Predictions of a model fitted to DFT for known or invented materials (not calculations):

iron cobalt arsenide (FeCoAs2) (space group Cm) | ML-r2SCAN | bulk elastic modulus: 99 GPa
KPr(SeO4)2 (space group P2_1/c) | ML-r2SCAN | bulk elastic modulus: 38.9 GPa
titanium indium carbide (Ti4In2C) (space group I4_1/amd) | ML-r2SCAN | bulk elastic modulus: 124 GPa
C9H10NO9Sm (space group P-1) | ML-r2SCAN+rVV10 | bulk elastic modulus: 28.5 GPa
Hf2CrPd9 (space group P4/mmm) | ML-r2SCAN | bulk elastic modulus: 182 GPa
zinc bismuth niobium oxide (ZnBi2Nb2O9) (space group Cmc2_1) | ML-r2SCAN | bulk elastic modulus: 82 GPa
La2Si5Ni16As2P (space group P-42m) | ML-r2SCAN | bulk elastic modulus: 165 GPa
mercury molybdenum telluride (HgMo2Te4) (space group P-3m1) | ML-r2SCAN+rVV10 | bulk elastic modulus: 38.2 GPa
Cr12Sn3B4As3C2 (space group P4) | ML-r2SCAN | bulk elastic modulus: 106 GPa
Ru-Ni-Pd compound Ru8Ni3Pd5 (space group P-6m2) | ML-r2SCAN | bulk elastic modulus: 253 GPa
Ti3FeCo2Si3Rh3 (space group P1) | ML-r2SCAN | bulk elastic modulus: 212 GPa
La-Al-Ag compound La8Al27Ag9 (space group Cmcm) | ML-r2SCAN | bulk elastic modulus: 80 GPa
Na4Si2As4F (space group P4/mnc) | ML-r2SCAN+rVV10 | bulk elastic modulus: 36.4 GPa
gadolinium indium oxide (GdIn3O6) (space group I2_12_12_1) | ML-r2SCAN | bulk elastic modulus: 158 GPa
YCr7Sn8TaAs7O48 (space group Cmm2) | ML-r2SCAN+U | bulk elastic modulus: 222 GPa
Sc4GaSe2Te (space group P6/mmm) | ML-r2SCAN | bulk elastic modulus: 77 GPa
scandium manganese ruthenium boride (Sc2Mn3Ru4B6) (space group R-3m) | ML-r2SCAN | bulk elastic modulus: 193 GPa
La4CTe (space group C2/c) | ML-r2SCAN | bulk elastic modulus: 37.3 GPa
Ba3Fe2Ti4O14 (space group P321) | ML-r2SCAN | bulk elastic modulus: 116 GPa
Sc6CoBi2 (space group P-62m) | ML-r2SCAN | bulk elastic modulus: 71 GPa
Sr2PdAg3 (space group Pmm2) | ML-r2SCAN | bulk elastic modulus: 47.0 GPa
CsSb2S4 (space group P-1) | ML-r2SCAN | bulk elastic modulus: 18.5 GPa
Eu2GeMoO8 (space group I-4) | ML-r2SCAN+rVV10 | bulk elastic modulus: 142 GPa
HfFe6Ge4Si2 (space group P6/mmm) | ML-r2SCAN | bulk elastic modulus: 153 GPa